# ML estimates

According to ML-HSE06 + SOC, the ZnO/In0.3125Al0.4375Ga0.25N interface, pseudomorphic on Al0.6875Ga0.3125N(0001) (remark: this method failed a lab check) has a hole barrier from the first layer into the second of 0.01 eV.
At the ML-hybrid DFT (HSE06) level, Ga7Si4Te15AsS [P-1, no. 2] shows an electronic permittivity of 8.1.